Surrogate-model predictions

Task: estimate the surrogate HSE06 result for a complex of a substitutional chlorine impurity at the silicon site and a carbon-on-silicon antisite defect (Cl_Si–C_Si) in 4H-SiC.
Answer: binding energy (positive if they attract) (C_Si(0) + Cl_Si(-1) → C_Si–Cl_Si(-1)) 0.77 eV

Task: estimate the estimated HSE06 result for a complex of a substitutional strontium impurity at the gallium site and a substitutional lithium impurity at the zinc site (Sr_Ga–Li_Zn) in InGaZnO4 in P2/m (ordered mixed crystal).
Answer: binding energy (positive if they attract) (Li_Zn(0) + Sr_Ga(+1) → Li_Zn–Sr_Ga(+1)) 0.73 eV

Q: What does ML-predicted HSE06 give for a complex of an interstitial lithium atom and a substitutional zinc impurity at the tungsten site (Li_i–Zn_W) in 2H-WSe2?
A: The binding energy (positive if they attract) (between neutral defects) is 1.72 eV.

Q: What does ML-estimated HSE06 give for a complex of a substitutional zirconium impurity at the yttrium site and a substitutional sulfur impurity at the oxygen site (Zr_Y–S_O) in bixbyite Y2O3?
A: The binding energy (positive if they attract) (S_O(0) + Zr_Y(-1) → S_O–Zr_Y(-1)) is 0.71 eV.

Q: What does ML-HSE06 give for interstitial Cu next to interstitial Li in α-quartz SiO2 in P3221?
A: The binding energy (positive if they attract) (Cu_i(+2) + Li_i(+1) → Cu_i–Li_i(+3)) is -1.48 eV.

Task: estimate the ML-estimated HSE06 result for a complex of a substitutional zirconium impurity and a substitutional germanium impurity (Zr_C–Ge_C) in diamond (C).
Answer: binding energy (positive if they attract) (Fermi level at mid-gap) -2.17 eV

Q: What does ML-predicted HSE06 give for a complex of an interstitial potassium atom and a substitutional iron impurity at the zirconium site (K_i–Fe_Zr) in HfZrO4 in Pc (ordered mixed crystal)?
A: The binding energy (positive if they attract) (Fe_Zr(+1) + K_i(+1) → Fe_Zr–K_i(+2)) is 0.2 eV.

Task: estimate the surrogate HSE06 result for a complex of a substitutional magnesium impurity at the zinc site and a substitutional germanium impurity at the zinc site (Mg_Zn–Ge_Zn) in ZnO.
Answer: binding energy (positive if they attract) (between neutral defects) -0.01 eV

Task: estimate the estimated HSE06 result for a complex of an interstitial iron atom and an interstitial cobalt atom (Fe_i–Co_i) in AlN.
Answer: binding energy (positive if they attract) (Fermi level at mid-gap) -0.19 eV

Q: What does ML-HSE06 give for a complex of an interstitial vanadium atom and an interstitial nitrogen atom in GaAs?
A: The binding energy (positive if they attract) (Fermi level at the valence band's top) is 0.65 eV.

Q: What does ML-estimated HSE06 give for a complex of a substitutional potassium impurity at the gallium site and a substitutional beryllium impurity at the gallium site (K_Ga–Be_Ga) in GaSb?
A: The binding energy (positive if they attract) (Be_Ga(-1) + K_Ga(-1) → Be_Ga–K_Ga(-2)) is 0.16 eV.

Q: What does ML-estimated HSE06 give for Br on N's site next to Zr on Si's site in β-Si3N4 in P63/m?
A: The binding energy (positive if they attract) (Br_N(0) + Zr_Si(-1) → Br_N–Zr_Si(-1)) is 1.04 eV.

Q: What does surrogate HSE06 give for Y on Ca's site next to interstitial C in CaF2 in Fm-3m?
A: The binding energy (positive if they attract) (Y_Ca(0) + C_i(-1) → Y_Ca–C_i(-1)) is 0.9 eV.

Task: estimate the ML-predicted HSE06 result for a complex of an interstitial potassium atom and a substitutional zinc impurity at the gallium site (K_i–Zn_Ga) in GaP.
Answer: binding energy (positive if they attract) (Fermi level at the conduction band's bottom) 0.5 eV

Task: estimate the estimated HSE06 result for a complex of an interstitial copper atom and a substitutional carbon impurity at the oxygen site (Cu_i–C_O) in θ-Al2O3.
Answer: binding energy (positive if they attract) (between neutral defects) 4.15 eV

Task: estimate the ML-predicted HSE06 result for a complex of a substitutional lithium impurity at the molybdenum site and a substitutional fluorine impurity at the sulfur site (Li_Mo–F_S) in 2H-MoS2.
Answer: binding energy (positive if they attract) (F_S(0) + Li_Mo(-2) → F_S–Li_Mo(-2)) 2.23 eV

Q: What does surrogate HSE06 give for a complex of a substitutional tungsten impurity at the aluminum site and a substitutional strontium impurity at the aluminum site (W_Al–Sr_Al) in AlAs?
A: The binding energy (positive if they attract) (between neutral defects) is 1.51 eV.

Q: What does ML-predicted HSE06 give for a complex of a substitutional lanthanum impurity at the hafnium site and a substitutional cadmium impurity at the hafnium site (La_Hf–Cd_Hf) in monoclinic HfO2?
A: The binding energy (positive if they attract) (Cd_Hf(0) + La_Hf(0) → Cd_Hf–La_Hf(0)) is 1.1 eV.

Task: estimate the ML-estimated HSE06 result for C on Ga's site next to Ni on Ga's site in beta-Ga2O3 in C2/m.
Answer: binding energy (positive if they attract) (Fermi level at the host's own trapped hole's level) 0.11 eV

Task: estimate the surrogate HSE06 result for Ag on Si's site next to N on Si's site in diamond cubic Si in Fd-3m.
Answer: binding energy (positive if they attract) (Fermi level at the valence band's top) 1.44 eV

Q: What does ML-predicted HSE06 give for a complex of a substitutional tantalum impurity at the zirconium site and a substitutional cadmium impurity at the zirconium site (Ta_Zr–Cd_Zr) in baddeleyite (ZrO2)?
A: The binding energy (positive if they attract) (Cd_Zr(0) + Ta_Zr(+1) → Cd_Zr–Ta_Zr(+1)) is 0.18 eV.

Task: estimate the estimated HSE06 result for Cu on In's site next to Te on O's site in bixbyite In2O3 in Ia-3.
Answer: binding energy (positive if they attract) (Cu_In(0) + Te_O(+2) → Cu_In–Te_O(+2)) 3.21 eV

Task: estimate the ML-estimated HSE06 result for a complex of an interstitial fluorine atom and a substitutional rhenium impurity at the hafnium site (F_i–Re_Hf) in hafnon (HfSiO4).
Answer: binding energy (positive if they attract) (Re_Hf(-3) + F_i(-1) → Re_Hf–F_i(-4)) -0.66 eV

Q: What does ML-HSE06 give for a complex of a substitutional lanthanum impurity at the indium site and a substitutional carbon impurity at the indium site (La_In–C_In) in CuAu-type InGaAs2 (ordered mixed crystal)?
A: The binding energy (positive if they attract) (between neutral defects) is 0.39 eV.

Q: What does surrogate HSE06 give for W on Ge's site next to interstitial O in diamond-cubic Ge in Fd-3m?
A: The binding energy (positive if they attract) (W_Ge(+2) + O_i(0) → W_Ge–O_i(+2)) is 0.32 eV.

Q: What does estimated HSE06 give for Re on W's site next to a vacancy of S in 2H-WS2 in P63/mmc?
A: The binding energy (positive if they attract) (Re_W(0) + v_S(-1) → Re_W–v_S(-1)) is 0.91 eV.

Task: estimate the surrogate HSE06 result for Re on In's site next to Y on In's site in zinc-blende InP in F-43m.
Answer: binding energy (positive if they attract) (between neutral defects) 0.09 eV

Task: estimate the surrogate HSE06 result for a complex of a tin monovacancy and a substitutional tellurium impurity at the oxygen site (V_Sn–Te_O) in alpha-SnO in P4/nmm.
Answer: binding energy (positive if they attract) (Te_O(0) + v_Sn(-2) + h⁺ → Te_O–v_Sn(-1)) 1.65 eV

Task: estimate the ML-estimated HSE06 result for a complex of an interstitial fluorine atom and a substitutional magnesium impurity at the boron site (F_i–Mg_B) in hexagonal BN.
Answer: binding energy (positive if they attract) (Mg_B(0) + F_i(-1) → Mg_B–F_i(-1)) 1.9 eV

Q: What does ML-HSE06 give for La on Zn's site next to O on S's site in zinc-blende ZnS in F-43m?
A: The binding energy (positive if they attract) (La_Zn(+1) + O_S(0) → La_Zn–O_S(+1)) is 0.58 eV.

Q: What does ML-HSE06 give for a complex of a titanium monovacancy and a titanium monovacancy (V_Ti–V_Ti) in anatase TiO2?
A: The binding energy (positive if they attract) (between neutral defects) is 0.9 eV.

Task: estimate the estimated HSE06 result for a complex of a substitutional strontium impurity at the germanium site and a substitutional silicon impurity at the germanium site (Sr_Ge–Si_Ge) in alpha-quartz GeO2 in P3121.
Answer: binding energy (positive if they attract) (between neutral defects) 0.65 eV